## Hg solute in Pd at 450 K
ML-r2SCAN results
segregation free energy at grain boundaries (ΔF_seg): -0.25 eV

## La in Mo at 600 K
ML-r2SCAN results
segregation free energy at grain boundaries (ΔF_seg): -2.16 eV

## P in Ir at 850 K
ML-r2SCAN results
segregation free energy at grain boundaries (ΔF_seg): -1.75 eV

## Ti solute in Cu at 500 K
ML-r2SCAN results
segregation free energy at grain boundaries (ΔF_seg): -0.45 eV

## Sn solute in Ta at 600 K
ML-r2SCAN results
segregation free energy at grain boundaries (ΔF_seg): -0.44 eV

## Cl solute in Al at 450 K
ML-r2SCAN results
segregation free energy at grain boundaries (ΔF_seg): -1.41 eV

## Mo dissolved in Co (hcp) at 550 K
ML-r2SCAN results
segregation free energy at grain boundaries (ΔF_seg): -0.25 eV

## Bi solute in Ru at 550 K
ML-r2SCAN results
segregation free energy at grain boundaries (ΔF_seg): -1.06 eV

## La solute in Ni at 750 K
ML-r2SCAN results
segregation free energy at grain boundaries (ΔF_seg): -2.19 eV

## N solute in Al at 650 K
ML-r2SCAN results
segregation free energy at grain boundaries (ΔF_seg): -0.34 eV

## Mn solute in Cu at 500 K
ML-r2SCAN results
segregation free energy at grain boundaries (ΔF_seg): -0.24 eV

## Mn solute in Ir at 500 K
ML-r2SCAN results
segregation free energy at grain boundaries (ΔF_seg): -0.17 eV

## Pd dissolved in Co (hcp) at 500 K
ML-r2SCAN results
segregation free energy at grain boundaries (ΔF_seg): -0.26 eV

## Ta solute in Pd at 800 K
ML-r2SCAN results
segregation free energy at grain boundaries (ΔF_seg): -0.03 eV

## Si solute in Ni at 800 K
ML-r2SCAN results
segregation free energy at grain boundaries (ΔF_seg): -0.39 eV

## Mg solute in Ni at 800 K
ML-r2SCAN results
segregation free energy at grain boundaries (ΔF_seg): -0.55 eV